Surrogate-model predictions

R-3c Cr2O3(10-11) on Fm-3m YN(100); surrogate r2SCAN+rVV10; work of separation (WoS): 1.99 J m-2
trigonal Ti₂O(0001) deposited on hexagonal SrAs(101̄0); surrogate r2SCAN+rVV10 (remark: this method failed a lab check: work of separation); work of separation (WoS): 2.35 J m-2